Surrogate-model predictions

- zinc-blende BAs, mobile interstitial Pt in charge state +2: estimated HSE06 migration barrier 1.72 eV